formula  theory  remark  Young's modulus [GPa]
melt-quenched amorphous Ta2O5-K2O (39 mol% K2O, balance Ta2O5)  ML-r2SCAN+rVV10  a learned potential made the glass  51.2
melt-quenched amorphous HfO2-Al2O3-MgO (24.2 mol% Al2O3 and 12.4 mol% MgO, balance HfO2)  ML-r2SCAN+rVV10  a learned potential made the glass  152
melt-quenched amorphous ZrO2-HfO2-La2O3 (23.7 mol% HfO2 and 7.5 mol% La2O3, balance ZrO2)  ML-r2SCAN+rVV10  a learned potential made the glass  130
amorphous Co57Fe16Al27  ML-r²SCAN  a learned potential made the glass; the modulus is about 15% above a fully relaxed glass's  156
melt-quenched amorphous C49Mn40N11 (mass density 2.800 g cm⁻³)  ML-r2SCAN+rVV10  a learned potential made the glass  320
melt-quenched amorphous Al0.65Si0.35O0.53N0.76  ML-r2SCAN+rVV10  a learned potential made the glass  201
melt-quenched amorphous S45Sb34W21  ML-r2SCAN+rVV10  a learned potential made the glass  37.4
amorphous N75Bi25 oxide  ML-r2SCAN+rVV10  a learned potential made the glass  39.2
melt-quenched amorphous La2O3-Nb2O5-SiO2 (33.6 mol% La2O3 and 22.7 mol% Nb2O5, balance SiO2)  ML-r2SCAN+rVV10  a learned potential made the glass  75
amorphous Fe76Al24 oxynitride with 46% N  ML-r2SCAN+rVV10  a learned potential made the glass  130
melt-quenched amorphous HfO2-SiO2-ZrO2 (31 mol% SiO2 and 27 mol% ZrO2, balance HfO2)  ML-r2SCAN+rVV10  a learned potential made the glass  112
melt-quenched amorphous Ga2O3-GeO2-SiO2 (31 mol% SiO2 and 29 mol% Ga2O3, balance GeO2)  ML-r2SCAN+rVV10  a learned potential made the glass  69